Estimates, from a fitted model

# ML-estimated forbidden gap [electron volts]; ML-estimated average volume per atom [Å³]; ML-estimated ε_∞; ML-estimated static dielectric constant
Si0.7Sn0.3: 0.77, 23.7, 14.1, 14
V3Bi2S6: 0.32, 19.44, 13.3, 27
CaCuGePbO5: 2.24, 13.45, 4.36, 16
K3P2AsO11: 5.03, 15.72, 2.25, 5.7
Sr6TeSe4.96S0.04: 3.61, 31.3, 4.83, 10
Cs3K3Dy2Mn3Te9: 1.76, 38.7, 5.2, 9
Li2HC3N3O3 (Pnma, No. 62): 5.45, 10.57, 2.55, 5.4
EuErAgS3 (Pnma, No. 62): 2.00, 22.8, 6.3, 14
Ga1.69Sb0.31Te0.3: 0.68, 23.5, 18.1, 24
Eu0.69Mg0.31O: 1.45, 14.45, 6.0, 20
Cs0.75Rb0.25H: 4.19, 30.5, 3.06, 11
K2P2S6: 2.82, 25.8, 3.99, 8.0
Ce2ScNbO7: 2.53, 13.41, 4.48, 28
Na3Ga0.9Al0.1B4O9: 3.84, 11.36, 2.40, 6.3
Cs2BaBr4: 6.51, 39.7, 2.90, 7.2
EuTaO4: 4.40, 12.57, 4.40, 18
Ag3SI0.75H0.25: 1.22, 21.8, 6.8, 15
Li2MoSeO6: 4.09, 12.67, 3.40, 8
Na0.95Tl0.05I: 5.00, 34.5, 3.16, 7.6
Gd1.75Y0.25O3: 5.57, 15.56, 3.85, 14
Si0.9H0.1Ge: 1.02, 21.1, 13.1, 14
SrMgGeS4: 3.30, 23.7, 4.64, 10
Cd0.5Hg0.5Te: 0.38, 33.8, 9.8, 15
Ge2KP3: 1.47, 24.1, 8.2, 12
K2HgS2(H2O)2 (Cccm, No. 66): 2.97, 17.00, 3.23, 9
RbCeSe0.05Te1.95: 1.96, 39.5, 5.1, 10
LiBiS1.8Se0.2: 0.80, 21.9, 9.7, 62
NaAs3F10: 5.85, 15.46, 2.20, 7.1
Rb1.54Cu2.3Zr5.7O16: 2.22, 12.88, 4.37, 19
Ni0.03Zn0.97S: 3.51, 19.73, 5.2, 9
K6Gd3Te4Cl3O15: 3.64, 19.53, 3.22, 10
CdS0.43Te0.57: 1.55, 29.4, 6.5, 10